# Estimates from a network trained on simulations for known or invented materials

We ran ML-r2SCAN+U+rVV10 on the (102̄) Au₂GeO₄ surface in No. 10 and found that its surface energy per unit area is 0.6 J/m^2.